Q: What does ML-r2SCAN+rVV10 give for the (01-12) surface plane of Tl2InGaF6 (thallium indium gallium fluoride) (R-3m)?
A: The surface energy per unit area is 0.29 J m⁻².